Task: estimate the ML-r2SCAN with HSE06 band edges result for CoSi on c-BN(001) (remark: this method failed a lab check).
Answer: electron injection barrier 3.07 eV

Q: What does ML-r2SCAN with HSE06 band edges give for 4H-SiC(000-1) contacted by Pd (remark: this method failed a lab check)?
A: The electron injection barrier is 1.10 eV.

Q: What does ML-r2SCAN with HSE06 band edges give for GaN(10-10) contacted by Ti3SiC2 (remark: this method failed a lab check)?
A: The electron injection barrier is 0.68 eV.

Task: estimate the ML-r2SCAN with HSE06 band edges result for ZnO(0001) contacted by VGe2 (remark: this method failed a lab check).
Answer: electron injection barrier -0.52 eV

Q: What does ML-r2SCAN with HSE06 band edges give for GaAs(110) contacted by ScPd2Ga (remark: this method failed a lab check)?
A: The electron injection barrier is 0.49 eV.

Task: estimate the ML-r2SCAN with HSE06 band edges result for Si(111) contacted by TaS2 (remark: this method failed a lab check).
Answer: electron injection barrier 0.22 eV

Task: estimate the ML-r2SCAN with HSE06 band edges result for AlN(0001) contacted by C49-TiSi2 (remark: this method failed a lab check).
Answer: electron injection barrier 2.62 eV

Task: estimate the ML-r2SCAN with HSE06 band edges result for TiNi on BAs(001) (remark: this method failed a lab check).
Answer: electron injection barrier 1.07 eV

Q: What does ML-r2SCAN with HSE06 band edges give for Si(111) contacted by Sc3CoC4, with segregated Te (remark: this method failed a lab check)?
A: The electron injection barrier is 0.31 eV.

Task: estimate the ML-r2SCAN with HSE06 band edges result for ZnTe(001) contacted by IrGe (remark: this method failed a lab check).
Answer: electron injection barrier 1.26 eV

Task: estimate the ML-r2SCAN with HSE06 band edges result for MgB2 on Ge(111) (remark: this method failed a lab check).
Answer: electron injection barrier 0.53 eV

Q: What does ML-r2SCAN with HSE06 band edges give for CdS(10-10) contacted by V2AlC (remark: this method failed a lab check)?
A: The electron injection barrier is 0.07 eV.

Q: What does ML-r2SCAN with HSE06 band edges give for AlGaAs2(110) contacted by RhGa (remark: this method failed a lab check)?
A: The electron injection barrier is 0.92 eV.

Task: estimate the ML-r2SCAN with HSE06 band edges result for ScRh3 on Si(111) (remark: this method failed a lab check).
Answer: electron injection barrier 0.55 eV

Q: What does ML-r2SCAN with HSE06 band edges give for Sc3CoC4 on Si(111), with segregated Ti (remark: this method failed a lab check)?
A: The electron injection barrier is 0.33 eV.

Task: estimate the ML-r2SCAN with HSE06 band edges result for Sc5Si3 on Si(001), with segregated Cl (remark: this method failed a lab check).
Answer: electron injection barrier 0.20 eV

Task: estimate the ML-r2SCAN with HSE06 band edges result for Si(001) contacted by Pt3In, with segregated Te (remark: this method failed a lab check).
Answer: electron injection barrier 0.49 eV

Q: What does ML-r2SCAN with HSE06 band edges give for Ta3Sn on AlN(10-10) (remark: this method failed a lab check)?
A: The electron injection barrier is 2.61 eV.

Q: What does ML-r2SCAN with HSE06 band edges give for Si(001) contacted by ZrAs (remark: this method failed a lab check)?
A: The electron injection barrier is 0.26 eV.

Task: estimate the ML-r2SCAN with HSE06 band edges result for 3C-SiC(110) contacted by Sn4As3 (remark: this method failed a lab check).
Answer: electron injection barrier 0.52 eV

Q: What does ML-r2SCAN with HSE06 band edges give for GaN(0001) contacted by Pd3P (remark: this method failed a lab check)?
A: The electron injection barrier is 1.16 eV.

Q: What does ML-r2SCAN with HSE06 band edges give for Ge(111) contacted by Y2Au (remark: this method failed a lab check)?
A: The electron injection barrier is 0.34 eV.

Q: What does ML-r2SCAN with HSE06 band edges give for ZnO(000-1) contacted by W2B (remark: this method failed a lab check)?
A: The electron injection barrier is -0.04 eV.

Q: What does ML-r2SCAN with HSE06 band edges give for AlAs(110) contacted by Zr2Ni (remark: this method failed a lab check)?
A: The electron injection barrier is 0.64 eV.

Task: estimate the ML-r2SCAN with HSE06 band edges result for InAlP2(001) contacted by Ti3Cu4 (remark: this method failed a lab check).
Answer: electron injection barrier 0.97 eV

Q: What does ML-r2SCAN with HSE06 band edges give for Hf2Si on AlSb(001) (remark: this method failed a lab check)?
A: The electron injection barrier is 0.96 eV.

Q: What does ML-r2SCAN with HSE06 band edges give for 3C-SiC(001) contacted by NiGe (remark: this method failed a lab check)?
A: The electron injection barrier is 0.64 eV.

Task: estimate the ML-r2SCAN with HSE06 band edges result for Si(111) contacted by CrGe, with segregated Sb (remark: this method failed a lab check).
Answer: electron injection barrier 0.28 eV

Q: What does ML-r2SCAN with HSE06 band edges give for Ga2AsSb(110) contacted by LaRu2 (remark: this method failed a lab check)?
A: The electron injection barrier is 0.10 eV.

Q: What does ML-r2SCAN with HSE06 band edges give for ZnO(10-10) contacted by VNi3 (remark: this method failed a lab check)?
A: The electron injection barrier is -0.17 eV.

Task: estimate the ML-r2SCAN with HSE06 band edges result for Ge(001) contacted by WSi2 (remark: this method failed a lab check).
Answer: electron injection barrier 0.63 eV

Q: What does ML-r2SCAN with HSE06 band edges give for c-BN(001) contacted by Hf4CuSi4 (remark: this method failed a lab check)?
A: The electron injection barrier is 3.12 eV.